Surrogate-model predictions

bulk 2H-WS2, tellurium substituting for sulfur beside nickel in place of one tungsten atom by ML-predicted HSE06 (remark: shallow levels aren't counted) => 0/-1 level relative to the VBM 0.54 eV
monoclinic HfO2 (P21/c), Al_Hf substitution paired with a Re_Hf substitution by ML-HSE06 => binding energy of the pair in charge state -2 -0.05 eV
wurtzite GaN (P63mc), one Li atom in an interstitial position in the first coordination shell of the O-on-N substitution by ML-estimated HSE06 => pair binding energy at total charge +2 -0.55 eV
ZnSe (F-43m), Ru migration by the interstitial mechanism, zinc-blende, charge 0 by ML-HSE06 => hopping barrier for long-range diffusion 0.89 eV
AlAs, +1 state of W atom at an interstitial site, zinc-blende by surrogate r2SCAN => hopping barrier for long-range diffusion 1.47 eV
beta-Ga2O3 (C2/m), C at an interstitial site in the first coordination shell of interstitial H by surrogate HSE06 => binding energy evaluated at mid-gap -0.4 eV
germanium, Fe_i-Fe_i complex by ML-HSE06 => binding energy associated with Fe_i(+1) + Fe_i(+1) → Fe_i–Fe_i(+2) 0.13 eV
Hf0.5Zr0.5O2 in hafnia's polar orthorhombic form, with Hf and Zr in alternate (001) planes, Mn interstitial and substitutional N on the O site on neighbouring sites by ML-HSE06 => complex binding energy, N_O(+3) + Mn_i(+4) → N_O–Mn_i(+7) -1.07 eV